Bi3GaSr3O9 (#2) by ML-r2SCAN -> mh 4.0 mₑ
HfOHBr (#12) by ML-r2SCAN+U+rVV10 -> mh 1.42 mₑ
YO(OH) (P21/m) by ML-r2SCAN -> mh 1.60 mₑ
CeSCl (#59) by ML-r2SCAN+rVV10 -> mh 30.9 mₑ
KSiSbP2Se3S7 (#5) by ML-r2SCAN+rVV10 -> mh 2.42 mₑ
Al4CaSrBa4As8 (#2) by ML-r2SCAN+rVV10 -> mh 0.84 mₑ
BeMgSrBaF8 (#33) by ML-r2SCAN -> mh 20.4 mₑ
AuNaI6 (#2) by ML-r2SCAN+rVV10 -> mh 1.26 mₑ